In place of calculations or measurements, all entries below give a machine-learned model's estimate of what the named method would yield. Some random noise has been added.

The ML-r2SCAN functional places the relaxed separation work (lower of the values for leaving the impurity on the film or on the substrate) for Ag(111) in contact with SrO-ended SrTiO3(001) (cubic perovskite structure) across an interface containing O at a coverage of 1 ML (remark: not checked against measurements) at about 0.72 J/m2.
According to ML-r2SCAN+rVV10, the film-substrate work of separation (including relaxation, with the impurity remaining on the surface where it is more stable) for W(110) deposited over 1.1e15 N atoms per square centimetre on rock salt-type MgO(001) (remark: this method failed a lab check: a work of adhesion's change between two substrates) equals 0.8 J/m2.
For a system consisting of an interface holding 8.1e14 atoms/cm² of H between Rh(111) and Si-ended X1 oxyorthosilicate-type La2SiO5(010) (remark: not checked against measurements), the ML-r2SCAN interfacial work of separation is about 0.6 J/m2.
In the case of Cr(110) in contact with rock salt-type VN(110) across an interface containing 8.4 C atoms per square nanometre (remark: not checked against measurements), the film-substrate work of separation (including relaxation, with the impurity remaining on the surface where it is more stable) from ML-r2SCAN is 2.7 J/m².
Within ML-r2SCAN+rVV10, the impurity-modified work of separation for Cu(111) on BaO-ended cubic perovskite-type BaZrO3(001) with Si at a coverage of 0.75 ML trapped beneath the film (remark: this method failed a lab check: a work of adhesion's change between two substrates) comes to 0.9 J/m².
For the impurity-modified work of separation of the Cd(0001)/HfC(001) (rock salt structure) interface after the addition of 3/4 ML of Zr (remark: this method has passed no lab check, and failed one on pairs that react), ML-r2SCAN+rVV10 yields 2.8 J/m2.
If you need the work of separation after relaxation for the TiN(001)/MoB(112) (α-MoB structure) interface with 14.3 S atoms per square nanometre (remark: not checked against measurements), ML-r2SCAN gives 0.4 J/m2.
For the relaxed film-substrate work of separation of Cu(001) on W5Si3-type W5Si3(101) with a sheet density of 1.2e15 N atoms per cm² where the two meet (remark: this method has passed no lab check, and failed one on pairs that react), ML-r2SCAN+rVV10 yields 1.9 J/m².
ML-r2SCAN+rVV10 puts the work of separation after relaxation for the Os(0001)/Nb2O5(111) (B-type pentoxide structure) interface with an amount of Cl equivalent to 0.50 ML (remark: this method failed a lab check: a work of adhesion's change between two substrates) at about 0.5 J/m2.
